The numbers that follow are not calculations or measurements: all are machine-learned estimates of what the specified method would give. Some random noise has been added.

The predicted segregation energy (negative when the best interface site is more stable than a site inside the semiconductor) for Nb at an interstitial site at the interface between AuCu$_3$ and Si(001) (remark: an idealized interface), using surrogate r²SCAN, is -1.8 eV.
Q: What is the surrogate r²SCAN interfacial work of separation for an overlayer of Ir(111) on YF$_3$(111) with 5.0 atoms/nm² of B at the buried interface (remark: not checked against measurements)? A: 0.6 J m-2.
For a system consisting of the Zn_i defect attached to a vacancy decorated with two Be on adjacent substitutional sites in Si-I (remark: all defects neutral), the surrogate HSE interstitial-to-cluster binding energy is 3.7 eV.
The surrogate r2SCAN+rVV10 interfacial work of separation for the W(110)-on-MoSi$_2$(101) interface carrying 4.3 atoms of S per square nanometre (remark: this method has passed no lab check, and failed one on pairs that react) is 2.2 J m-2.
For the interface segregation energy (referenced to the dopant inside the semiconductor, negative if the best interface site attracts it) of a single Cr interstitial where Hf$_5$Si$_3$ (Mn5Si3 type) meets Ge(111) (remark: an idealized interface), surrogate r²SCAN yields -3.1 eV.
Going by surrogate r²SCAN, the work of separation for La(111) bonded to TaC(110) with 5.9e14 S atoms per square centimetre in between (remark: not checked against measurements) should be 3.6 J m-2.
Here the dopant segregation energy (positive if the dopant prefers the semiconductor interior to every interface site) for one Au atom in an interstitial position located at the SiGe(001)/Rh$_2$Ge boundary (remark: an idealized interface) is given by surrogate r²SCAN as about -2.2 eV.
Note that the surrogate r²SCAN interfacial segregation energy (energy at the preferred interface site, taking the semiconductor interior as zero) for In substituting for Si at the TiIr$_3$/Si(001) interface (remark: an idealized interface) is about -1.1 eV.
The value we adopt for the surrogate r2SCAN+rVV10 work of separation after relaxation of Ti$_2$N(101) coated with Ag(111), with S at an areal density of 5.3 nm^-2 at the boundary (remark: this method has passed no lab check, and failed one on pairs that react) is 0.9 J m-2.
Here the energy of segregation (dopant at the optimal interface site minus dopant in the semiconductor) for the Sc_i defect at the interface that Si(110) forms with HfGe (remark: an idealized interface) is given by surrogate r²SCAN as about -3.19 eV.
Note that the surrogate HSE binding energy (positive if they attract) (between neutral defects) for Ba on Cd's site next to interstitial Hf in zinc-blende CdTe (F-43m) is 0.4 eV.
Applied to the Li_i defect trapped by the Zn4V complex in Si (remark: all defects neutral), surrogate HSE gives the binding energy of the added interstitial as about 1.2 eV.
Going by surrogate r²SCAN, the segregation energy per atom (most stable interface position minus a position inside the semiconductor) for interstitial Li in the interfacial region of Rh$_2$Sn (relaxed from COD 1522864)/Si(111) (remark: an idealized interface) should be about -0.9 eV.
The surrogate HSE data give the pair binding strength (energy by which the neutral pair lies below its separate neutral constituents) for a defect pair in ML MoS$_2$ with an adsorbed Pt atom next to a single S vacancy as 3.9 eV.
When a P–Na defect pair (P_Si–Na_i) in zinc-blende Si0.5Ge0.5 (ordered alloy) is treated with surrogate HSE, the binding energy of the complex (positive = bound) for neutral defects is 0.3 eV.
We consider N-terminated tungsten carbide-type TaN(0001) coated with CuZn(110), with 0.71 ML of S at the boundary (remark: not checked against measurements), for which the surrogate r²SCAN work of separation (relaxed separated slabs minus the joined interface, per unit area, with the impurity on its preferred side) is about 0.10 J m-2.
With the surrogate r²SCAN functional, the work of separation for the Sn(100)-on-ZrN(001) interface carrying an amount of S equivalent to 0.58 ML (remark: not checked against measurements) works out to 0.3 J m-2.
